Machine-learning estimates, not calculations

{"compound": "Hf0.5Zr0.5O2 in hafnia's polar orthorhombic form, with Hf and Zr in alternate (001) planes", "system": "single Y atom replacing Hf next to P at a site normally held by Zr", "method": "ML-predicted HSE06", "complex binding energy with E_F at the conduction band's bottom [eV]": -0.12}
{"compound": "ferroelectric orthorhombic HfO2", "system": "vacant Hf site paired with a Na atom at an interstitial site", "method": "ML-HSE06", "remark": "shallow levels aren't counted", "transition level below conduction band (0/-1) [eV]": 4.62}
{"compound": "silicon", "system": "Cl in place of one Si atom next to an extra, interstitial C atom", "method": "surrogate HSE06", "remark": "shallow levels aren't counted", "energy of the 0/-1 transition above the valence band top [eV]": 1.02}
{"compound": "beta-Ga2O3", "space_group": "C2/m", "system": "Zn replacing a Ga atom next to an extra, interstitial O atom", "method": "surrogate HSE06", "binding energy with the Fermi level at the host's own trapped hole's level [eV]": 0.43}